Neural-network predictions (not simulated directly).

thallium (10-10)/1L zirconium triselenide contact; ML-r2SCAN+rVV10 with HSE06 band edges (remark: this method failed a lab check); n-type barrier height: 0.38 eV
Ga$_{2}$AsP (001) covered by Au$_{2}$Ga; ML-r2SCAN; interface energy: 0.54 J/m^2
interface of bismuth scandate with potassium niobate, strained to LaScO$_{3}$ (001); an ML model of a dielectric-dependent hybrid with spin–orbit coupling (remark: this method failed a lab check); valence band step from KNbO$_{3}$ to BiScO$_{3}$: 0.44 eV
Rh$_{3}$Co [No. 221], Co_Rh + Rh_Co antisite pair, charge: 0; ML-r2SCAN; ΔE for site exchange of a nearby atom pair: 0.16 eV
MnBeLa$_{2}$O$_{6}$ [No. 14]; ML-r2SCAN+U; bulk modulus B$_{0}$: 174 GPa
dinickel silicide (210) covered by rhenium (0001); ML-r2SCAN+rVV10 (remark: this method failed a lab check); separation work: 4.59 J/m^2
SnSc$_{4}$S$_{2}$ [No. 63]; ML-r2SCAN; estimated E$_{gap}$: 0.00 eV
B$_{9}$H$_{10}$NO$_{12}$Pr [No. 2]; ML-HSE06 (remark: 4f levels left out); estimated E$_{gap}$: 6.38 eV